{"formula": "Ru(0001) in contact with CaZrO3(001)", "xc": "ML-r²SCAN+rVV10", "interface distance d_int [Å]": 1.71}
{"formula": "PS", "sg": "P2/m", "xc": "ML-r²SCAN+U", "vibrational Helmholtz free energy at 100 K [meV atom⁻¹]": 46.6}